| compound | theory | remark | elastic modulus (E) [GPa] |
|---|---|---|---|
| B₀.₂₆N₀.₁₄H₀.₆ glass (density 2.023 g/cm³) | ML-r²SCAN+rVV10 | a learned potential made the glass | 163 |